| Formula | Space group | System | Method | Remark | Result |
|---|---|---|---|---|---|
| W(111) contact to single-layer PbI<sub>2</sub> | - | - | ML-r2SCAN+rVV10 with HSE06 band edges | this method failed a lab check | Φ<sub>Bn</sub> -0.3 eV |
| tetragonal Ca<sub>5</sub>Pd<sub>2</sub>Au | I4/mcm, No. 140 | - | ML-r²SCAN | - | heat of formation -0.6 eV/atom |
| La<sub>2</sub>O<sub>3</sub>–Ta<sub>2</sub>O<sub>5</sub> glass (76 mol% La<sub>2</sub>O<sub>3</sub>, 24 mol% Ta<sub>2</sub>O<sub>5</sub>) | - | - | ML-r2SCAN+rVV10 | a learned potential made the glass | formation energy per atom (E<sub>form</sub>) -3.6 eV/atom |
| monoclinic Li<sub>2</sub>Mg<sub>9</sub>Nb<sub>9</sub>Cu<sub>3</sub>Ge<sub>8</sub> | C2/m, No. 12 | - | ML-r²SCAN | - | shear modulus μ 65 GPa |
| rhombohedral AgScO<sub>2</sub>(01-12)/orthorhombic SrHfO<sub>3</sub>(001) junction | - | - | ML-r2SCAN+rVV10 | this method failed a lab check | ideal work of separation (W<sub>sep</sub>) 1.5 J/m² |
| triclinic BaAgSeF(0 0 1) surface | P-1, No. 2 | from the bulk band edges | ML-r²SCAN | - | ionisation energy 4.9 eV |
| rhombohedral Sr<sub>3</sub>V<sub>2</sub>O<sub>8</sub>(01-12) on top of tetragonal SnO<sub>2</sub>(110) | - | - | ML-r2SCAN+rVV10 with HSE06 band edges | - | valence band offset ΔE<sub>v</sub> (positive if lower in SnO<sub>2</sub>) 0.1 eV |
| Y5MgRh6 | Immm | - | ML-r²SCAN | - | ħω_p 4.3 eV |
| trigonal Gd<sub>2</sub>CBrCl | P-3m1, No. 164 | - | ML-HSE06 | - | estimated E<sub>g</sub> 1.2 eV |
| MnPd3Zn12 | P4/mmm | - | ML-r²SCAN | - | incompressibility 121 GPa |
| HfW4O12 | P-1 | - | ML-r2SCAN+U and HSE06 | - | ε(0) 25 |
| orthorhombic BaMn<sub>3</sub>S<sub>4</sub> | Ama2, No. 40 | - | ML-HSE06 | - | estimated E<sub>g</sub> 2.9 eV |
| Ni3SiC | Pm-3m | - | ML-r²SCAN | - | shear modulus μ 58 GPa |
| ScTeSe3 | P21/m | - | ML-r2SCAN+rVV10 | - | heat of formation -0.9 eV/atom |
| tetragonal Dy<sub>2</sub>GeTe | I4<sub>1</sub>/amd, No. 141 | neutral Te monovacancy, tellurium chemical potential at its upper limit | ML-r2SCAN+rVV10 | - | ΔE<sub>f</sub> 4.4 eV |
| monolayer PtTe2 on Cd(0001) | - | - | ML-r2SCAN+rVV10 with HSE06 band edges | this method failed a lab check | Φ<sub>Bn</sub> 0.5 eV |
| K2Pd4MoGa3 | P-4m2 | - | ML-r²SCAN | - | heat of formation -0.3 eV/atom |
| PbHf0.75Sn0.25O3/KTaO3 on BiBO3(001) | - | - | an ML model of a dielectric-dependent hybrid with spin–orbit coupling | this method failed a lab check | valence band offset ΔE<sub>v</sub> (positive if lower in KTaO<sub>3</sub>) 1.0 eV |
| triclinic Ti<sub>3</sub>Al<sub>9</sub>Ga<sub>2</sub>Bi<sub>2</sub> | P-1, No. 2 | - | ML-PBEsol | - | incompressibility 85 GPa |
| Ba<sub>0.5</sub>Pb<sub>0.5</sub>Ti<sub>0.75</sub>Ge<sub>0.25</sub>O<sub>3</sub>/NaSb<sub>0.5</sub>Ta<sub>0.5</sub>O<sub>3</sub> heterojunction, strained to BaTiO<sub>3</sub> (001) | - | - | an ML model of a dielectric-dependent hybrid with spin–orbit coupling | this method failed a lab check | conduction band offset ΔE<sub>c</sub> (positive if lower in Ba<sub>0.5</sub>Pb<sub>0.5</sub>Ti<sub>0.75</sub>Ge<sub>0.25</sub>O<sub>3</sub>) 0.8 eV |
| tetragonal Ag<sub>2</sub>BiNi<sub>2</sub>V<sub>2</sub>O<sub>8</sub>(AsO<sub>4</sub>) | I4<sub>1</sub>/acd, No. 142 | (1 0 1) slab, from the bulk band edges | ML-r2SCAN+U | - | ionisation energy 6.3 eV |
| MnSi contact to ZnTe(001) | - | - | ML-r²SCAN | - | specific interface energy γ<sub>i</sub> 2.2 J/m² |
| amorphous La78Y12Al10 oxynitride with 40% N | - | - | ML-r2SCAN+rVV10 | a learned potential made the glass | formation energy per atom (E<sub>form</sub>) -2.7 eV/atom |
| cubic Ca<sub>4</sub>P<sub>6</sub>N<sub>12</sub>Se | I-43m, No. 217 | Se monovacancy | ML-HSE06 | further charges may be stable | (0/−) CTL above the VBM 4.9 eV |
| amorphous Sn45Ga43Au12 oxide | - | - | ML-r²SCAN | a learned potential made the glass | low-frequency dielectric constant 14 |
| monoclinic ZrTeSeS(0 0 1) surface | P2<sub>1</sub>/m, No. 11 | - | ML-r2SCAN+rVV10 | - | E<sub>surf</sub> 0.2 J/m² |
| Ni<sub>3</sub>Cr gate electrode on amorphous Al<sub>2</sub>O<sub>3</sub> | - | - | ML-r²SCAN | a learned potential made the glass | unrelaxed interfacial separation energy per unit area 1.6 J/m² |
| NbSe<sub>2</sub> contact to single-layer Sb<sub>2</sub>Te<sub>3</sub> | - | - | ML-r2SCAN+rVV10 | - | unrelaxed separation energy per unit area 0.3 J/m² |
| hexagonal MgAl<sub>2</sub>C<sub>2</sub> | P6<sub>3</sub>mc, No. 186 | - | ML-r²SCAN | - | clamped-ion permittivity ε<sub>∞</sub> computed with the r2SCAN functional 7.3 |
| Mg<sub>0.5</sub>Cd<sub>0.5</sub>Se/In<sub>0.1875</sub>Al<sub>0.8125</sub>As<sub>0.375</sub>Sb<sub>0.625</sub> heterojunction, strained to GaSb (001) | - | - | ML-HSE06 with spin–orbit coupling | this method failed a lab check | valence band offset ΔE<sub>v</sub> (positive if lower in In<sub>0.1875</sub>Al<sub>0.8125</sub>As<sub>0.375</sub>Sb<sub>0.625</sub>) -1.5 eV |
| In<sub>0.4375</sub>Al<sub>0.5625</sub>As<sub>0.8125</sub>Sb<sub>0.1875</sub>/Cd<sub>0.6875</sub>Hg<sub>0.3125</sub>Se heterojunction, strained to Al<sub>0.1875</sub>Ga<sub>0.8125</sub>Sb (001) | - | - | ML-HSE06 with spin–orbit coupling | this method failed a lab check | conduction band offset ΔE<sub>c</sub> (positive if lower in In<sub>0.4375</sub>Al<sub>0.5625</sub>As<sub>0.8125</sub>Sb<sub>0.1875</sub>) -0.8 eV |
| cubic Cu<sub>49</sub>Ir<sub>10</sub>Ru | Fm-3m, No. 225 | - | ML-r²SCAN | - | estimated E<sub>g</sub> 0.0 eV |